Within ML-HSE06 + spin-orbit coupling, Ga0.8125In0.1875As/In0.4375Al0.1875Ga0.375P (substrate: AlAs0.875P0.125(001)) (remark: this method failed a lab check) is found to have a valence band step from the second layer to the first layer of 0.67 eV. Within ML-HSE06 + spin-orbit coupling, Ga0.1875In0.8125As/Ga0.0625In0.9375P (substrate: Hg0.3125Zn0.6875Se(110)) (remark: this method failed a lab check) is found to have a valence band step from the second layer to the first layer of 0.60 eV. Within ML-HSE06 + spin-orbit coupling, In0.5Ga0.5As0.125Sb0.875/Al0.75In0.25As (substrate: GaAs0.375Sb0.625(001)) (remark: this method failed a lab check) is found to have a valence band step from the second layer to the first layer of 1.15 eV. Within ML-HSE06 + spin-orbit coupling, In0.25Al0.5625Ga0.1875P/Al0.875Ga0.125As0.9375P0.0625 (substrate: In0.25Ga0.75P(001)) (remark: this method failed a lab check) is found to have a valence band step from the second layer to the first layer of -0.38 eV. MgSe0.6875S0.3125/AlSb0.4375As0.5625 (substrate: Zn0.125Mg0.875S(110)) was studied in ML-HSE06 + spin-orbit coupling (remark: this method failed a lab check), where its valence band step from the second layer to the first layer equals -2.27 eV. Within ML-HSE06 + spin-orbit coupling, In0.5625Al0.25Ga0.1875As/AlSb (substrate: InAs(001)) (remark: this method failed a lab check) is found to have a valence band step from the second layer to the first layer of -0.24 eV. Within ML-HSE06 + spin-orbit coupling, Al0.5625Ga0.4375As0.375Sb0.625/Ga0.3125Al0.6875Sb (substrate: AlP(001)) (remark: this method failed a lab check) is found to have a valence band step from the second layer to the first layer of -0.24 eV. In0.25Ga0.75As0.3125P0.6875/Al0.75In0.25P (substrate: GaAs0.3125P0.6875(001)) was studied in ML-HSE06 + spin-orbit coupling (remark: this method failed a lab check), where its valence band step from the second layer to the first layer equals 0.67 eV. InSb0.0625As0.9375/Zn0.5Cd0.5Se0.375Te0.625 (substrate: GaSb(110)) was studied in ML-HSE06 + spin-orbit coupling (remark: this method failed a lab check), where its valence band step from the second layer to the first layer equals 0.37 eV. GaSb0.75As0.25/GaAs (substrate: GaP(110)) was studied in ML-HSE06 + spin-orbit coupling (remark: this method failed a lab check), where its valence band step from the second layer to the first layer equals 0.98 eV. Within ML-HSE06 + spin-orbit coupling, Ga0.4375In0.5625As/Al0.75In0.25Sb (substrate: GaSb(001)) (remark: this method failed a lab check) is found to have a valence band step from the second layer to the first layer of -0.22 eV. GaAs/Al0.125Ga0.875As on AlAs(001) was studied in ML-HSE06 + spin-orbit coupling (remark: this method failed a lab check), where its valence band step from the second layer to the first layer equals 0.08 eV. In0.8125Al0.1875As0.5P0.5/AlAs (substrate: InP(001)) was studied in ML-HSE06 + spin-orbit coupling (remark: this method failed a lab check), where its valence band step from the second layer to the first layer equals 0.09 eV. In0.4375Ga0.5625As0.5625P0.4375/In0.0625Al0.4375Ga0.5As0.5P0.5 on GaAs(001) was studied in ML-HSE06 + spin-orbit coupling (remark: this method failed a lab check), where its valence band step from the second layer to the first layer equals 0.32 eV. Within ML-HSE06 + spin-orbit coupling, CdS0.1875Se0.8125/In0.5Al0.5As on InP(001) (remark: this method failed a lab check) is found to have a valence band step from the second layer to the first layer of -0.58 eV. AlAs0.375P0.375Sb0.25/In0.625Al0.3125Ga0.0625P (substrate: ZnSe(001)) was studied in ML-HSE06 + spin-orbit coupling (remark: this method failed a lab check), where its valence band step from the second layer to the first layer equals 0.43 eV. In0.25Ga0.75P/GaAs0.625P0.375 on AlSb(001) was studied in ML-HSE06 + spin-orbit coupling (remark: this method failed a lab check), where its valence band step from the second layer to the first layer equals -0.20 eV. Within ML-HSE06 + spin-orbit coupling, Ga0.125In0.875As/In0.0625Al0.625Ga0.3125Sb (substrate: GaSb(001)) (remark: this method failed a lab check) is found to have a valence band step from the second layer to the first layer of -0.33 eV. Within ML-HSE06 + spin-orbit coupling, InSb0.125As0.875/In0.4375Ga0.5625As0.75Sb0.25 (substrate: AlSb(001)) (remark: this method failed a lab check) is found to have a valence band step from the second layer to the first layer of -0.21 eV. Ga0.4375In0.5625As/In0.3125Al0.6875As0.9375P0.0625 (substrate: GaAs(001)) was studied in ML-HSE06 + spin-orbit coupling (remark: this method failed a lab check), where its valence band step from the second layer to the first layer equals 0.47 eV. In0.75Ga0.25As0.5625P0.4375/GaSb0.6875As0.3125 (substrate: InP(001)) was studied in ML-HSE06 + spin-orbit coupling (remark: this method failed a lab check), where its valence band step from the second layer to the first layer equals -0.72 eV. Within ML-HSE06 + spin-orbit coupling, Ga0.75In0.25As/AlSb0.5As0.5 (substrate: InP(001)) (remark: this method failed a lab check) is found to have a valence band step from the second layer to the first layer of 0.14 eV. Al0.0625Ga0.9375As0.8125Sb0.1875/Al0.4375In0.5625P (substrate: InP(001)) was studied in ML-HSE06 + spin-orbit coupling (remark: this method failed a lab check), where its valence band step from the second layer to the first layer equals 0.78 eV. Within ML-HSE06 + spin-orbit coupling, InAs/In0.0625Al0.1875Ga0.75Sb (substrate: AlAs0.25Sb0.75(001)) (remark: this method failed a lab check) is found to have a valence band step from the second layer to the first layer of -0.60 eV. Within ML-HSE06 + spin-orbit coupling, Ga0.3125Al0.6875Sb/GaSb0.625As0.375 (substrate: Al0.0625Ga0.9375Sb(001)) (remark: this method failed a lab check) is found to have a valence band step from the second layer to the first layer of -0.25 eV. Cd0.3125Mg0.6875S0.5625Te0.4375/In0.375Al0.25Ga0.375Sb (substrate: ZnTe(110)) was studied in ML-HSE06 + spin-orbit coupling (remark: this method failed a lab check), where its valence band step from the second layer to the first layer equals -1.70 eV. Within ML-HSE06 + spin-orbit coupling, Hg0.5Zn0.5S0.3125Se0.6875/Ga0.625In0.375As (substrate: Ge(110)) (remark: this method failed a lab check) is found to have a valence band step from the second layer to the first layer of -0.63 eV. InP0.5As0.5/Al0.3125In0.6875As (substrate: InAs(001)) was studied in ML-HSE06 + spin-orbit coupling (remark: this method failed a lab check), where its valence band step from the second layer to the first layer equals -0.06 eV. Within ML-HSE06 + spin-orbit coupling, AlAs/GaAs0.875P0.125 on InP(001) (remark: this method failed a lab check) is found to have a valence band step from the second layer to the first layer of -0.56 eV. GaAs/Ge0.875Si0.125 (substrate: InP(001)) was studied in ML-HSE06 + spin-orbit coupling (remark: this method failed a lab check), where its valence band step from the second layer to the first layer equals -0.43 eV. Within ML-HSE06 + spin-orbit coupling, GaSb/GaSb (substrate: GaSb(001)) (remark: this method failed a lab check) is found to have a valence band step from the second layer to the first layer of 0.00 eV. Within ML-HSE06 + spin-orbit coupling, Ga0.875In0.125Sb/Hg0.375Zn0.25Cd0.375S0.75Te0.25 (substrate: ZnSe(110)) (remark: this method failed a lab check) is found to have a valence band step from the second layer to the first layer of 1.43 eV.